Estimates, from a fitted model

# ML-estimated highest optical mode frequency [cm⁻¹]; ML-estimated volume per atom [Å^3]; ML-estimated formation enthalpy [eV/atom]
Sr3CaNb2O9 | 825 13.88 -3.25
YTlS2 | 268 25.7 -1.69
Er2Te2S7 | 385 24.1 -1.06
Sr3ZnNb2O9 | 823 12.86 -3.04
LaMnSeO6 | 795 12.92 -2.13
GaSb4S8 | 375 24.2 -0.39
Zr0.6P0.4N | 816 11.91 -1.28
Ba2Al2ZnS2O12 | 1199 12.71 -2.64